These calculated values have been blurred a little, so none is exact

Task: estimate the approximate HSE06 result for S_O in α-quartz silica.
Answer: donor level (+1/0) above E_v 1.23 eV

Task: estimate the approximate HSE06 result for a nearest-neighbor V_N–Ca_Al pair in aluminum nitride (AlN) (remark: at or just beyond a band edge in HSE06).
Answer: triple acceptor level (−2/−3) above E_v 5.31 eV

Q: What does approximate HSE06 give for Ca on Y's site next to Ge on Y's site in cubic Y2O3 (Ia-3)?
A: The donor level (+1/0) below E_c is 4.54 eV.

Q: What does approximate r2SCAN give for K migration by the interstitial mechanism in SiC (F-43m) (3C, charge +1, unpaired electrons: 2) (remark: If the spin changes on the way, to 0 unpaired electrons, the barrier in r2SCAN could be as low as 1.42 eV; If the spin changes on the way, to 0 unpaired electrons, the barrier in HSE06 could be as low as 1.24 eV)?
A: The migration barrier for 3D percolation is 1.54 eV.

Q: What does approximate r2SCAN give for diffusion of the O_F-V_F complex in fluorite-type calcium fluoride (net charge 0)?
A: The migration barrier for 3D percolation is 0.87 eV.

Task: estimate the approximate HSE06 result for a nearest-neighbor Cu_i–Ga_Al pair in corundum (alumina).
Answer: pair binding energy for (Ga_Al–Cu_i)[+2] from Ga_Al[0] + Cu_i[+2] (isolated defects minus complex) 0.13 eV

Q: What does approximate HSE06 give for a nearest-neighbor Nb_Hf–Mg_Hf pair in monoclinic hafnium oxide?
A: The pair binding energy for neutral pair from neutral constituents (isolated defects minus complex) is 2.61 eV.

Task: estimate the approximate HSE06 result for a nearest-neighbor V_O–Sc_Zr pair in m-zirconia.
Answer: pair binding energy for neutral pair from neutral constituents (isolated defects minus complex) 3.52 eV